# Neural-network predictions for real and hypothetical materials (not calculations)

Q: What does an ML model of a dielectric-dependent hybrid + SOC give for the PbHfO₃/Ba₀.₅Ca₀.₅Zr₀.₂₅Hf₀.₇₅O₃ interface on a (001) BaSnO₃ substrate (remark: this method failed a lab check)?
A: The electron barrier from the first layer into the second is 1.33 eV.